Machine-learning estimates, not calculations

Task: estimate the ML-predicted HSE06 result for Ti_int with charge 0 in SiC [F-43m] (3C).
Answer: activation energy for migration 2.25 eV

Task: estimate the ML-HSE06 result for yttrium replacing a hafnium atom next to a nitrogen atom at an interstitial site in monoclinic HfO2 (remark: shallow levels aren't counted).
Answer: thermodynamic charge transition level (0/-1) from the valence band 2.82 eV

Task: estimate the estimated HSE06 result for a complex of substitutional P on the Al site and P substituting for Al at nearest-neighbour separation in θ-Al2O3 (remark: shallow levels aren't counted).
Answer: 0/-2 level relative to the VBM 5.69 eV

Task: estimate the ML-estimated HSE06 result for P on N's site next to Re on Ga's site in wurtzite GaN.
Answer: complex binding energy with E_F at the valence band's top 0.1 eV